Approximate values from a learned model for known or invented materials.

ML-r²SCAN+rVV10 with HSE06 band edges run on triclinic HZO(001) [baddeleyite (001)]/aluminum arsenide (100) heterojunction, fit 2 finished: valence band offset (HfZrO4 relative to AlAs) = -3.47 eV
ML-r²SCAN+rVV10 with HSE06 band edges run on Ibam Na3AgO2(001) on R-3c Ga2O3(01-12) finished: valence band offset (Na3AgO2 relative to Ga2O3) = 1.68 eV
ML-r²SCAN+rVV10 with HSE06 band edges run on silver oxide (100)/lanthanum disilicate (011) heterojunction finished: valence band offset (Ag2O relative to La2Si2O7) = 1.27 eV
ML-r²SCAN+rVV10 with HSE06 band edges run on magnesium fluoride (110)/thorium(IV) nitride (0001) heterojunction finished: valence band offset (MgF2 relative to Th3N4) = -6.05 eV
ML-r²SCAN+rVV10 with HSE06 band edges run on Fm-3m BaF2(110) on I-42d CdSiAs2(101) finished: valence band offset (BaF2 relative to CdSiAs2) = -4.45 eV
ML-r²SCAN+rVV10 with HSE06 band edges run on Fm-3m PbSe(111) on Ia-3 La2O3(110) finished: valence band offset (PbSe relative to La2O3) = 2.37 eV
ML-r²SCAN+rVV10 with HSE06 band edges run on Pm-3m KMgH3(110) on I-42d MgGeAs2(001) finished: valence band offset (KMgH3 relative to MgGeAs2) = -2.10 eV
ML-r²SCAN+rVV10 with HSE06 band edges run on disilicon dinitride oxide (110)/cadmium chloride (0001) heterojunction finished: valence band offset (Si2N2O relative to CdCl2) = 1.75 eV
ML-r²SCAN+rVV10 with HSE06 band edges run on strontium cyanamide (01-12)/potassium tetrachloroplatinate (001) heterojunction finished: valence band offset (SrCN2 relative to K2PtCl4) = 0.76 eV
ML-r²SCAN+rVV10 with HSE06 band edges run on InGaN2(100) [wurtzite (11-20)]/CsCuO(100) heterojunction, fit 2 finished: valence band offset (InGaN2 relative to CsCuO) = -0.43 eV
ML-r²SCAN+rVV10 with HSE06 band edges run on indium monoselenide (0001) [P63/mmc]/MgAl2C2(10-11) heterojunction finished: valence band offset (InSe relative to MgAl2C2) = -1.20 eV
ML-r²SCAN+rVV10 with HSE06 band edges run on Fm-3m TmN(100) on Fm-3m K2PtCl6(100) (remark: 4f levels left out) finished: valence band offset (TmN relative to K2PtCl6) = 2.23 eV